Machine-learning estimates, not calculations

{"formula": "β-Ta₂N(0001) grown on trigonal MgCl₂(0001)", "xc": "estimated r²SCAN+rVV10", "remark": "this method failed a lab check: work of separation", "W_sep [J m⁻²]": 0.2}